ML estimates for known or invented materials.

crystal  space group  system  theory  formation energy [eV]
AgCsSe4Y2  Cmcm  neutral selenium vacancy (V_Se), Se-rich conditions  ML-r2SCAN+rVV10  2.85
KNaGdScS4  P2/m  neutral Gd vacancy, Gd-rich  ML-r2SCAN  9.40
CaN2Ta  Fd-3m  neutral nitrogen vacancy (V_N), N-rich conditions  ML-r2SCAN  3.38
Cu6NbV  P6/mmm  neutral copper vacancy (Vac_Cu), Cu-rich conditions  ML-r2SCAN  1.33
Sr4Pb3O10  C2/m  neutral Pb vacancy, Pb-rich  ML-r2SCAN  6.67
LaO6SbTi  Pna21  neutral titanium vacancy (V_Ti), Ti-rich conditions  ML-r2SCAN  15.15
CoAu3Sb8  Pm-3m  neutral Co vacancy, Co-rich  ML-r2SCAN  1.45
AlAu4Pt3  I4/mmm  neutral platinum vacancy (V_Pt), Pt-rich conditions  ML-r2SCAN  0.57